Estimates, from a fitted model

# ML-estimated Debye temperature Θ_D [K]
K-Zn-Bi compound KZnBi, 171
V-Sn-Pt compound VSnPt2 (space group Fm-3m), 181
Cs8Nd2Fe4Sn2O17, 273
gadolinium chromium silicide GdCr6Si6, 609
iridium rhodium telluride Ir0.9207Rh0.0093Te2, 229
Eu2Cd3Pd, 171
Tm-Y-Pt compound Tm0.5Y0.5Pt3, 276
Na2RbV2FeO8, 405
Sm3TaO7, 421
Zr3Ge, 283
Yb-Ga compound YbGa3, 260
YCuNi, 269
BeSiAs2, 457
GaPSe3, 187
FeCo2As2Pd, 285
Cd-Lu-Fe compound CdLuFe4, 314
Ti-Mn-Pt-Ga compound TiMnPt4Ga2, 225
Pb0.6Sn0.4, 127
tantalum vanadium silicide Ta2V1.97Si2.03, 448
TaB2Rh2, 328
rubidium titanium copper selenide RbTiCuSe3, 198
Tl2CdGeSe4 (space group I-42m), 148
Er-Ca-Au compound Er0.45Ca2.55Au4, 175
SnBi4Se7, 174